# Output of a DFT surrogate for real and hypothetical materials (not first-principles results)

At the ML-HSE06 level, NpAl3Ge3As2O18 in P1, #1 shows an estimated Eg of 2.95 eV.

At the ML-HSE06 level, ZnBeGeSiSb4 in Pmc21 shows an estimated Eg of 0.20 eV.

At the ML-HSE06 level, CuMnO2H2 in Cmmm, #65 shows an estimated Eg of 2.15 eV.

According to ML-G0W0 with spin-orbit coupling, LiScGeS3 in P21/m, #11 has an estimated Eg of 2.01 eV.

According to ML-HSE06, Tl3YF6 in Fm-3m has an estimated Eg of 4.34 eV.

According to ML-HSE06, Ta3Cu6Ni9SnSe14 in I4mm, #107 has an estimated Eg of 0.00 eV.

At the ML-HSE06 level, CuPt2Te6 in C2/m, #12 shows an estimated Eg of 0.00 eV.

According to ML-HSE06, CrB2 in P63/mmc, #194 has an estimated Eg of 0.00 eV.

At the ML-HSE06 level, ordered Sr0.5Ca0.5O in P4/mmm, #123 shows an estimated Eg of 4.88 eV.

According to ML-HSE06, NbSCl3 in Pna21 has an estimated Eg of 2.70 eV.

According to ML-HSE06, Mg2VInC2N7 in I-42m, #121 has an estimated Eg of 2.39 eV.

According to ML-HSE06+D3, ZnCu4SnHgBiTe8 in P-1 has an estimated Eg of 0.00 eV.